Estimates only: a machine-learned model predicted what each named method would give, and no value below is a calculation or measurement. Some random noise has been added.

Density functional theory with ML-HSE06 puts the interstitial trapping energy (energy before capture minus energy after, neutral charge states throughout) for the defect in Ge (Fd-3m) made by adding an extra N atom between lattice sites to the Sn2V cluster at 3.06 eV.
The short answer is that the ML-r2SCAN minimum segregation energy (interface minus semiconductor interior, at the most favourable site) for the Pd interstitial at the amorphous Sc0.9Si0.1O1.55/Ge(001) interface (remark: an idealized interface; a learned potential made the glass) is -0.4 eV.
Next is a film of Cu(111) on B-ended aluminium diboride-type MgB2(10-14) with 8.7e14 H atoms per square centimetre at the interface (remark: not checked against measurements), where ML-r2SCAN puts the relaxed separation work (lower of the values for leaving the impurity on the film or on the substrate) at about 1.3 J/m².
Within the ML-HSE06 approximation, the incremental binding energy (separate cluster and interstitial minus the combined complex, all neutral) for the complex formed when the H interstitial joins a single In4V defect in germanium takes the value 1.5 eV.
